Estimated by a model fitted to DFT

diamond cubic silicon, germanium–barium complex (GeSi–BaSi) by ML-hybrid DFT (HSE06) -> binding energy (Fermi energy at the conduction band edge, > 0 is attractive) 0.09 eV
4H-silicon carbide, iodine–chlorine complex (ISi–ClSi) by ML-predicted hybrid DFT (HSE06) -> binding energy (Fermi energy at the valence band edge, > 0 is attractive) -2.63 eV
sapphire (aluminum oxide), nitrogen–tellurium complex (N_i–Te_O) by ML-predicted hybrid DFT (HSE06) -> binding energy ((Te_O-N_i)^-1 from Te_O^0 + N_i^-1, > 0 is attractive) 0.2 eV
monoclinic hafnia (P21/c, No. 14), scandium–cadmium complex (ScHf–CdHf) by ML-estimated hybrid DFT (HSE06) -> binding energy ((Cd_Hf-Sc_Hf)^+1 from Cd_Hf^+1 + Sc_Hf^0, > 0 is attractive) 0.68 eV